Surrogate-model predictions for possibly hypothetical materials

* amorphous Zr75Al25 oxide: ML-r2SCAN with HSE06's shift (remark: a learned potential made the glass; this method failed a lab check) estimated optical band gap E_g from the Tauc plot 5.21 eV
* Ti6Nb2VO15 [#15]: ML-r2SCAN+U (remark: without LO-TO splitting) top zone-centre optical mode 727 1/cm
* SrSn(010) [Cmcm] deposited on BN(110) [F-43m]: ML-r2SCAN+rVV10 (remark: this method failed a lab check) work of separation 0.64 J/m^2
* CdTe [F-43m], interstitial Al: an ML model of the study of a defect (r2SCAN, against HSE06's band edges) (remark: further charges may be stable) formation energy of the defect with the Fermi level at mid-gap, under growth conditions that favour it 1.56 eV
* CuZn(110)/ML GeSe contact: ML-r2SCAN+rVV10 with HSE06 band edges (remark: this method failed a lab check) Schottky barrier height for electrons 0.97 eV
* LiInP2O7 [C2]: ML-r²SCAN ΔE_f -2.38 eV per atom
* RuSc/amorphous HfSiO4: ML-r²SCAN (remark: a learned potential made the glass) work of adhesion W_ad for rigid separation 2.64 J/m^2
* Zr2Fe3In4 [#64], (100) face: ML-r²SCAN electron work function 4.24 eV
* Cs3RbNa2P2 [#6]: ML-r2SCAN+rVV10 estimated E_g 0.62 eV
* TlAuCl3 [#139]: ML-r²SCAN electronic dielectric permittivity ε_el (r2SCAN meta-GGA) 8.4
* B2WO6 [#87]: ML-r2SCAN+U ΔE_f -2.31 eV per atom
* Li7ZnP7Se7S15 [#1]: ML-r2SCAN and r2SCAN+rVV10 optical permittivity ε_opt 4.83
* Lu2Ti2O7 [Fd-3m], at 300 K: ML-r2SCAN+U lattice contribution to thermal conductivity in the isotopically pure limit 1.62 W/(m K)
* Cs4Ba2Ca2MgZnTe8 [#72], (001) face: ML-r2SCAN+rVV10 ionisation energy 3.28 eV
* SrSnO3/SrHf0.25Sn0.75O3 on SrSnO3(001): an ML model of a dielectric-dependent hybrid with spin–orbit coupling (remark: this method failed a lab check) conduction band step from SrSnO3 to SrHf0.25Sn0.75O3 1.08 eV
* Ta2LiCl12 homobilayer: ML-r2SCAN+rVV10 (remark: this method failed a lab check) work of separation 0.221 J/m^2
* Be5CN2 [#119]: ML-r²SCAN effective mass of holes 0.76 m_0
* Cr2Sn2MoF12 [#15]: ML-r2SCAN+U effective mass of holes 15.4 m_0
* CsPbF3(100) [Pm-3m] contacted by HfTe3(001) [P2_1/m]: ML-r2SCAN+rVV10 with HSE06 band edges (remark: this method failed a lab check) Schottky barrier height for electrons 2.76 eV
* ZrCoBi(110) [F-43m] contacted by Li(110) [Im-3m], coincidence cell 3: ML-r2SCAN+rVV10 with HSE06 band edges (remark: this method failed a lab check) Schottky barrier height for electrons 0.49 eV
* eta-carbide W6Fe6C: ML-r²SCAN direction-averaged coefficient of linear thermal expansion (CLTE) at 300 K 6.5 ppm/K
* LuNb3O9 [#216]: ML-HSE optical permittivity ε_opt 3.88
* CaSn3Sb4 [#62], interchange of one Sb atom and one Sn atom, charge: 0: ML-r2SCAN+rVV10 antisite pair formation energy (nearby sites) 0.12 eV
* SmCuSn [#194]: ML-r²SCAN bulk modulus K 80 GPa
* IrSr on amorphous Al2O3: ML-r²SCAN (remark: a learned potential made the glass; this method failed a lab check) WF_eff 3.29 eV
* amorphous Ca0.63Ti0.27Cu0.1: ML-r²SCAN (remark: a learned potential made the glass) density 2.27 g/cm³
* HfN(001)–Pt(111) interface: ML-r2SCAN+rVV10 (remark: this method failed a lab check) work of separation 4.50 J/m^2
* amorphous Co76Ti24: ML-r²SCAN (remark: a learned potential made the glass) density 7.77 g/cm³
* amorphous Sr0.46Si0.35Al0.19O1.45: ML-r²SCAN (remark: a learned potential made the glass) E_form -3.19 eV per atom
* BaCe2Nd2O8 [#4], temperature: 300: ML-r²SCAN average LTC at 300 K excluding isotope scattering, from r2SCAN Boltzmann transport calculations 1.87 W/(m K)
* DyPS4 [#142], Mg at the Dy position (Mg_Dy), in the growth that favours it most: ML-r2SCAN with HSE06 band edges (remark: further charges may be stable) defect formation energy E^f for a mid-gap Fermi level 0.51 eV
* CaLu2HfSe6 [#12], temperature: 300: ML-r²SCAN average LTC at 300 K excluding isotope scattering, from r2SCAN Boltzmann transport calculations 3.11 W/(m K)